Surrogate-model predictions

* HZO [No. 7], lutetium–fluorine complex (Lu_Hf–F_i), an ordered alloy: estimated HSE06 hybrid DFT E_bind (E_F = E_v + E_g/2, > 0 is attractive) 0.16 eV
* ferroelectric orthorhombic hafnium oxide, cadmium–lutetium complex (Cd_Hf–Lu_Hf): ML-estimated HSE06 hybrid DFT E_bind (Cd_Hf (q = 0) + Lu_Hf (q = 0) -> (Cd_Hf–Lu_Hf) (q = 0), > 0 is attractive) 0.75 eV
* antiferrodistortive strontium titanate, copper–iron complex (Cu_Sr–Fe_Sr): ML-HSE06 hybrid DFT E_bind (Cu_Sr (q = -1) + Fe_Sr (q = +1) -> (Cu_Sr–Fe_Sr) (q = 0), > 0 is attractive) 0.1 eV
* hafnon (hafnium silicate), arsenic–sodium complex (As_O–Na_Si): surrogate HSE06 hybrid DFT E_bind (neutral pair from neutral constituents, > 0 is attractive) 5.98 eV